Estimates, from a fitted model

Columns: ML-estimated longitudinal wave velocity [km/s]; ML-estimated thermal conductivity [W/(cm K)]
BaBe₂Sb₂ | 4.24 0.0388
TiFeAs | 6.0 0.058
Ba₂CdSb₂ | 3.23 0.0082
R3̄ ScBr₃ | 2.82 0.0167
CaEuCuClO3 | 5.1 0.0395
Zn₄Pr₆O₁₃ | 5.5 0.0254
Mg₂P₂Rh₃ | 6.0 0.145
Eu2CdSb2 | 3.27 0.0096